Formula	Symmetry	System	Theory	Remark	Result
EuNiC	No. 131	-	ML-DFT-r2SCAN	-	volume magnetization μ<sub>0M</sub> 1.183 T
ZnSiTeO6	P-31c	at 300 K	ML-DFT-r2SCAN	-	lattice thermal conductivity at a grain size of 100 nm 5.9 W/mK
Pd<sub>3</sub>As<sub>2</sub>S<sub>2</sub>	No. 14	-	ML-DFT-r2SCAN	-	energy of the lowest-lying plasmon 19.0 eV
Rb<sub>2</sub>Zr(PO<sub>4</sub>)<sub>2</sub>	No. 1	-	ML-DFT-HSE06	-	estimated minimum vertical band gap in the presence of SOC 6.32 eV
Mg<sub>2</sub>SiBi<sub>2</sub>PS	No. 1	-	ML-r²SCAN+rVV10 and r²SCAN	-	polaron-renormalised hole mass 0.48 m0
Y<sub>16</sub>InCu<sub>12</sub>Rh<sub>3</sub>	No. 157	-	ML-DFT-r2SCAN	-	11 component of the elastic stiffness tensor in Voigt notation 118 GPa
palladium selenite	No. 11	O-site F (F<sub>O</sub>)	ML-DFT-HSE06	further charges may be stable	(0/−1) level's depth below the conduction band minimum 1.31 eV
Fm-3m LaS(100) on P21/m TaSe3(10-1)	-	-	ML-r²SCAN+rVV10	-	ΔΦ (LaS relative to TaSe<sub>3</sub>) -2.98 eV
La8SmSn5PdRu2	P1, no. 1	-	ML-DFT-r2SCAN	-	minimum unscreened plasma energy over polarizations 1.31 eV
Fr<sub>2</sub>PdBi<sub>2</sub>	No. 63	(130)-oriented surface	ML-r²SCAN+rVV10	-	offset of occupied surface levels above the VB edge 0.133 eV
Nd<sub>4</sub>Pd<sub>6</sub>O<sub>19</sub>	No. 197	-	ML-DFT-r2SCAN	-	transverse sound velocity 2.84 km/s
Mg<sub>3</sub>ZrNi<sub>8</sub>	No. 160	-	ML-DFT-r2SCAN	-	speed of sound (longitudinal) 6.00 km/s